Machine-learning estimates, not calculations

formula, space group, system, theory, remark, result
diamond cubic silicon, -, N_Si-Mn_Si complex, surrogate HSE06 hybrid DFT, shallow levels aren't counted, ε(-/0) − Ev 1.06 eV
monoclinic hafnia, -, Coᵢ-Ba_Hf complex, ML-estimated HSE06 hybrid DFT, -, binding energy for (Ba_Hf–Coᵢ) (q = +3) formed from Ba_Hf (q = 0) + Coᵢ (q = +3) (> 0 is attractive) 0.37 eV
zincblende Si₀.₅Ge₀.₅, F4̄3m, "Ga_Si-Bi_Si complex, ordered arrangement of the alloy atoms", surrogate HSE06 hybrid DFT, -, binding energy for neutral pair from neutral constituents (> 0 is attractive) 1.39 eV
cubic boron nitride, F4̄3m, Feᵢ-C_B complex, ML-predicted HSE06 hybrid DFT, shallow levels aren't counted, ε(2+/3+) − Ev 0.68 eV
bixbyite yttria, -, Zn_Y-Ca_Y complex, ML-HSE06 hybrid DFT, -, binding energy for (Ca_Y–Zn_Y) (q = +1) formed from Ca_Y (q = 0) + Zn_Y (q = +1) (> 0 is attractive) 0.86 eV
monoclinic zirconium dioxide, P2₁/c, Ti_Zr-Nb_Zr complex, ML-HSE06 hybrid DFT, shallow levels aren't counted, ε(0/+) − Ev 3.52 eV
wurtzite AlN, P63mc, Sr on Al's site next to interstitial N, estimated HSE06 hybrid DFT, shallow levels aren't counted, ε(0/+) − Ev 1.33 eV
hexagonal gallium nitride, -, Liᵢ-Crᵢ complex, estimated HSE06 hybrid DFT, -, binding energy for (Crᵢ–Liᵢ) (q = +2) formed from Crᵢ (q = +1) + Liᵢ (q = +1) (> 0 is attractive) -0.19 eV
zincblende zinc telluride, -, Zr_Zn-Ca_Zn complex, estimated HSE06 hybrid DFT, shallow levels aren't counted, ε(0/2+) − Ev 1.29 eV
monoclinic gallium(III) oxide, -, Y_Ga-Si_Ga complex, ML-HSE06 hybrid DFT, -, binding energy for (Si_Ga–Y_Ga) (q = +1) formed from Si_Ga (q = +1) + Y_Ga (q = 0) (> 0 is attractive) 0.1 eV
monoclinic IGZO, P2/m, "Nb_Ga-Li_In complex, ordered arrangement of the alloy atoms", ML-estimated HSE06 hybrid DFT, -, binding energy for (Li_In–Nb_Ga) (q = +1) formed from Li_In (q = -1) + Nb_Ga (q = +2) (> 0 is attractive) 0.88 eV
4H-silicon carbide, P6₃mc, Ti_Si-Cl_C complex, ML-estimated HSE06 hybrid DFT, -, binding energy for (Cl_C–Ti_Si) (q = +2) formed from Cl_C (q = +2) + Ti_Si (q = 0) (> 0 is attractive) 1.46 eV
α-quartz germania, P3₁21, Hᵢ-Mo_Ge complex, ML-HSE06 hybrid DFT, -, binding energy for (Mo_Ge–Hᵢ) (q = +3) formed from Mo_Ge (q = +2) + Hᵢ (q = +1) (> 0 is attractive) -1.12 eV
monoclinic ordered Hf₀.₅Zr₀.₅O₂, Pc, "Y_Zr-Ta_Zr complex, ordered arrangement of the alloy atoms", surrogate HSE06 hybrid DFT, -, "binding energy for n-type limit, EF = Ec (> 0 is attractive) -0.37 eV"
2H-tungsten diselenide, -, vanadium interstitial defect paired with a vacancy on the tungsten sublattice, estimated HSE06 hybrid DFT, shallow levels aren't counted, ε(0/+) − Ev 0.29 eV
alpha-aluminum oxide, R3̄c, Zn_Al-P_Al complex, ML-estimated HSE06 hybrid DFT, -, binding energy for (P_Al–Zn_Al) (q = -3) formed from P_Al (q = -2) + Zn_Al (q = -1) (> 0 is attractive) -0.41 eV